{"formula": "Ge solute in Cu at 500 K", "xc": "ML-r2SCAN meta-GGA", "Gibbs free energy of grain boundary segregation [eV]": -0.39}